At the ML-r2SCAN level, C9H9NO3 (P-1) (remark: without LO-TO splitting) shows a highest optical phonon frequency at Γ of 3241 cm⁻¹.

At the ML-r2SCAN level, the (010) surface of LaTiCrB6 (Imm2) shows an electron work function of 3.33 eV.

At the ML-r2SCAN level, a-Co72Sc14Ta14 (remark: a learned potential made the glass) shows a density ρ of 9.26 g/cm³.

At the ML-r2SCAN level, the Al–Mg exchange defect in MgNiAl4 intermetallic (Pmma) (charge: 0) shows a formation energy of a close antisite pair of 0.76 eV.

According to ML-r2SCAN, a (01-11)-oriented surface of Ti4TaIr intermetallic (P3m1) has a specific surface energy of 2.25 J m-2.

According to ML-r2SCAN, Li4P2O7 (P2_1/c) has a shear modulus μ of 32.4 GPa.

According to ML-r²SCAN+rVV10, C14H14Cl2V4O4 (P2_1/c) has an effective hole mass of 18.2 m_e.

At the ML-r2SCAN level, the titanium barium antimonide Ti10Ba3Sb3 (P-62m) shows an enthalpy of formation of -0.25 eV/atom.

At the ML-r2SCAN level, the silver magnesium fluoride Ag3Mg2F7 (I4/mmm) shows a shear modulus μ of 21.9 GPa.

At the ML-RPBE level, a (111)-oriented surface of ytterbium silver germanide YbAgGe (P2/m) shows a N adsorption energy (RPBE) of 0.13 eV.

At the ML-HSE06+SOC level, Si0.84375Ge0.15625/Si0.1875Ge0.8125 on Si0.75Ge0.25(001) (remark: this method failed a lab check) shows a conduction band offset ΔE_c (positive if lower in Si0.84375Ge0.15625) of 0.34 eV.

At the ML-r2SCAN level, Co3Bi/amorphous HfSiO4 (remark: a learned potential made the glass) shows a work of adhesion W_ad for rigid separation of 0.11 J m-2.